Estimates, from a fitted model

For each compound: ML-estimated modulus of compression [GPa]; ML-estimated highest zone-centre phonon frequency [cm-1]
strontium magnesium ruthenium oxide (Sr2MgRuO6): 150, 749
gallium nitride (Ga6N): 69, 533
PW2O6: 142, 1006
Sc2CrPb2Rh5 intermetallic: 156, 269
manganese thallium oxide (Mn4Tl2O17): 24.7, 972
MnInRu intermetallic: 123, 233
iron erbium sulfide (FeErS): 102, 338
SrSiSb2: 41.4, 365